# A fitted model's guesses for known or invented materials (not calculations)

Calculations on the P4/mmm SrNb4O6(001)/C2221 Y3TaO7(100) interface with ML-r2SCAN+rVV10 with HSE06 band edges (remark: this method failed a lab check) yield an electron Schottky barrier of 1.45 eV.

Calculations on the Fm-3m Co2FeAl(100)/Cc Cu2GeSe3(010) interface with ML-r2SCAN+rVV10 with HSE06 band edges (remark: this method failed a lab check) yield an electron Schottky barrier of -0.09 eV.

Calculations on the Pm-3m TbZn(110)/Imma MgB7(010) interface with ML-r2SCAN+rVV10 with HSE06 band edges (remark: this method failed a lab check; 4f levels left out) yield an electron Schottky barrier of 0.88 eV.

With ML-r2SCAN+rVV10 with HSE06 band edges, we obtain for the I4/mmm Gd2BiO2(103)/Pnma GeSe(001) interface, lattice match 4 (remark: this method failed a lab check; 4f levels left out) an electron Schottky barrier of 0.79 eV.